Predictions of a model fitted to DFT for real and hypothetical materials (not calculations)

We ran ML-r²SCAN on CaLa$_{2}$Ga$_{6}$Co$_{6}$ in I4/mmm and found that its bulk modulus B$_{0}$ is 80 GPa. We ran ML-HSE06 on Mg-site Al (AlMg) in magnesium selenate (MgSeO$_{4}$) in Cmcm (remark: further charges may be stable) and found that its (+/0) charge transition level above the VBM is 4.00 eV. We ran ML-r²SCAN on La$_{2}$Pt$_{2}$Ga$_{3}$Ge in Cmmm and found that its unscreened plasma frequency is 3.89 eV. When In0.125Al0.8125Ga0.0625As/In0.625Al0.3125Ga0.0625As on GaAs(001) is calculated with ML-HSE06 with spin–orbit coupling (remark: this method failed a lab check), the barrier height for electrons going from In$_{0.125}$Al$_{0.8125}$Ga$_{0.0625}$As to In$_{0.625}$Al$_{0.3125}$Ga$_{0.0625}$As is -0.35 eV. When Sc$_{4}$Ga$_{3}$BiB$_{4}$O$_{18}$ in C2/c is calculated with ML-r²SCAN, the static dielectric constant κ is 20.2. We ran ML-RPBE on the (10$\bar{1}$) facet of zinc titanium nitride (ZnTiN$_{2}$) in Cc and found that its hydrogen adsorption energy calculated with the RPBE functional is -0.42 eV. When Be2GeSiBN5 in P1 is calculated with ML-HSE06, the electronic dielectric constant is 4.52. We ran ML-r²SCAN on the (211) facet of lanthanum dialuminide (LaAl$_{2}$) in Imma and found that its surface energy γ is 1.11 J/m2. We ran ML-r²SCAN on the ZrOs/Ge(001) contact and found that its interface energy per unit area is 0.74 J/m2. When Li$_{8}$TiO$_{6}$ in P6$_{3}$cm is calculated with ML-r²SCAN, the predicted VBM–CBM gap is 4.73 eV. When YTi$_{5}$B$_{2}$ (103) in Immm is calculated with ML-r²SCAN, the E$_{ads}$(H) from r2SCAN is -1.27 eV. When LiBaInF$_{6}$ in P$\bar{3}$1c is calculated with ML-r²SCAN, the electron effective mass is 0.67 mₑ. We ran ML-r²SCAN on ScAlCTe in P4$_{1}$ and found that its predicted VBM–CBM gap is 1.16 eV. We ran ML-r²SCANh on a neutral As vacancy in Ca4VAs4 in P-1 (As-rich) and found that its formation energy E$_{f}$ is 3.04 eV. When Mg3Ga3Ge2TaO14 in P321 is calculated with ML-HSE06, the predicted VBM–CBM gap is 5.14 eV. We ran ML-r²SCAN+rVV10 with HSE06 band edges on Cr(110)/single-layer GaTe (remark: this method failed a lab check) and found that its n-type Schottky barrier is 0.63 eV. We ran ML-r²SCAN on a neutral N vacancy defect (VN) in Y$_{4}$TiN$_{5}$ in I4 (nitrogen chemical potential at its upper limit) and found that its formation energy E$_{f}$ is 3.76 eV. When ZnO(0001)B/CuGaS$_{2}$(101) is calculated with ML-r²SCAN+rVV10 with HSE06 band edges, the barrier height for holes going from ZnO to CuGaS$_{2}$ is -1.40 eV. We ran ML-r²SCAN on Ta$_{5}$NbC$_{4}$ (11$\bar{1}$) in C2/m and found that its WF is 3.57 eV. We ran ML-r²SCAN on Zr2CuAu3Al2 in P3m1 and found that its E$_{f}$ is -0.57 eV per atom. When BaPtGa$_{3}$ in I4mm is calculated with ML-r²SCAN, the ρ(300 K) is 26.1 micro-ohm cm. When VGeTe$_{3}$ in bilayer form is calculated with ML-r²SCAN+rVV10 (remark: this method failed a lab check), the work of separation W$_{sep}$ is 0.299 J/m2. We ran ML-r²SCAN+rVV10 on amorphous Sn87C10Zr3 oxide (remark: a learned potential made the glass) and found that its Young's modulus is 120 GPa. When β-Al0.5Ga1.5O3/β-Al1.25In0.25Ga0.5O3 on β-Al0.25In0.5Ga1.25O3(010) is calculated with an ML model of a dielectric-dependent hybrid with spin–orbit coupling (remark: this method failed a lab check), the barrier height for electrons going from β-Al$_{0.5}$Ga$_{1.5}$O$_{3}$ to β-Al$_{1.25}$In$_{0.25}$Ga$_{0.5}$O$_{3}$ is 0.30 eV. When a dilute Mg impurity in alpha-chromium metal is calculated with ML-r²SCAN, the enthalpy of solution from the pure element is 1.29 eV. When La$_{2}$CoGeB in P$\bar{4}$3m is calculated with ML-r²SCAN, the unscreened plasma frequency is 2.32 eV. We ran ML-r²SCAN on Nb solute in Au at 500 K and found that its intergranular segregation free energy is -0.21 eV. We ran ML-r²SCAN+rVV10 with HSE06 band edges on Im-3m Cr(100) on P-4m2 HgCdTe2(001) [zincblende (100)] (remark: this method failed a lab check) and found that its n-type Schottky barrier is -0.28 eV. When PdSe(110) on top of Bi$_{2}$Se$_{3}$(0001) is calculated with ML-r²SCAN+rVV10 (remark: this method failed a lab check), the W$_{sep}$ is 0.30 J/m2. When C$_{18}$H$_{16}$ClN$_{2}$OCr in P$\bar{1}$ is calculated with ML-r²SCAN+rVV10, the m$_{h}$ is 22.7 mₑ. When strontium chromite (SrCrO$_{3}$) in Cmcm is calculated with ML-r²SCAN, the predicted VBM–CBM gap is 0.52 eV. We ran ML-HSE06 on Zn$_{2}$Si in P4/nmm and found that its predicted VBM–CBM gap is 0.00 eV.